Predictions of a model fitted to DFT (not calculations)

ML-r²SCAN+rVV10 predicts that a-Si0.48Al0.46P0.06O1.8 (remark: a learned potential made the glass) has a density of 2.51 g/cc.